{"compound": "BaCaGe3", "space_group": "Cmmm", "method": "ML-r²SCAN", "smallest intraband plasma frequency [eV]": 1.76}
{"compound": "Sr5P5Sn", "space_group": "P-6m2", "method": "ML-r²SCAN", "smallest intraband plasma frequency [eV]": 0.89}
{"compound": "WNiRu", "space_group": "Cmcm", "method": "ML-r²SCAN", "smallest intraband plasma frequency [eV]": 3.09}
{"compound": "Sc6Si7PRh4O2", "space_group": "P-3m1", "method": "ML-r²SCAN", "smallest intraband plasma frequency [eV]": 1.47}
{"compound": "K2Mn2AlAg3Pt9Au4", "space_group": "C2/m", "method": "ML-r²SCAN", "smallest intraband plasma frequency [eV]": 2.12}
{"compound": "Ca2IrSnN", "space_group": "P4/mmm", "method": "ML-r²SCAN", "smallest intraband plasma frequency [eV]": 4.63}
{"compound": "Ca4Zr4InPt6Au", "space_group": "Pmm2", "method": "ML-r²SCAN", "smallest intraband plasma frequency [eV]": 2.04}
{"compound": "Ti3Zn2Al", "space_group": "P4/mmm", "method": "ML-r²SCAN", "smallest intraband plasma frequency [eV]": 2.59}
{"compound": "Ca2SiNC", "space_group": "P21/m", "method": "ML-r²SCAN", "smallest intraband plasma frequency [eV]": 0.83}
{"compound": "NbAu3Ga2", "space_group": "P4/mmm", "method": "ML-r²SCAN", "smallest intraband plasma frequency [eV]": 5.03}
{"compound": "AlSi3Pt4", "space_group": "Pmmm", "method": "ML-r²SCAN", "smallest intraband plasma frequency [eV]": 3.83}
{"compound": "Pd8AuP2", "space_group": "C2/m", "method": "ML-r²SCAN", "smallest intraband plasma frequency [eV]": 3.56}
{"compound": "Zr6Sn2Pd2Rh3", "space_group": "Cmcm", "method": "ML-r²SCAN", "smallest intraband plasma frequency [eV]": 1.76}
{"compound": "SrNi2Zn", "space_group": "R-3m", "method": "ML-r²SCAN", "smallest intraband plasma frequency [eV]": 2.84}
{"compound": "CaCuZnMnSe4", "space_group": "I-4", "method": "ML-r²SCAN", "smallest intraband plasma frequency [eV]": 1.14}
{"compound": "Hf4NiOs3Pd3Ru3", "space_group": "P42/mcm", "method": "ML-r²SCAN", "smallest intraband plasma frequency [eV]": 2.97}